Surrogate-model predictions for real and hypothetical materials (not calculations)

Calculations on monolayer SnSe on TiN(100) with ML-r²SCAN+rVV10 yield a Wad (unrelaxed) of 0.79 J/m^2.